Machine-learning estimates, not calculations

Within surrogate r2SCAN+rVV10, P-31m PbSb2O6(10-11) on I4/m Ga2Te5(100) is found to have a work of separation of 0.36 J/m².
Within surrogate r2SCAN+rVV10, a fcc Ag (111)/orthorhombic CsS (011) stack (remark: this method failed a lab check: work of separation) is found to have a work of separation of 0.36 J/m².
Ti(0001) on YSi(111) (CrB structure) was studied in surrogate r2SCAN+rVV10 (remark: this method has passed no lab check, and failed one on pairs that react), where its work of separation equals 2.86 J/m².
a tetragonal Y2BiO2 (103)/orthorhombic Nb2C (201) stack was studied in surrogate r2SCAN+rVV10, where its work of separation equals 2.16 J/m².
Within surrogate r2SCAN+rVV10, a monoclinic HfSe3 (10-1)/α-SrUO4 (01-12) stack is found to have a work of separation of 0.61 J/m².
a hexagonal ZrB2 (0001)/WC-type MoP (10-10) stack was studied in surrogate r2SCAN+rVV10, where its work of separation equals 4.74 J/m².
Within surrogate r2SCAN+rVV10, a trigonal SiTe2 (0001)/tetragonal InGaSb2 (100) [zincblende (110)] stack (remark: this method failed a lab check: work of separation) is found to have a work of separation of 0.24 J/m².
a cementite-type Cr3C (011)/rhombohedral RbTmO2 (10-14) stack was studied in surrogate r2SCAN+rVV10 (remark: this method failed a lab check: work of separation), where its work of separation equals 2.03 J/m².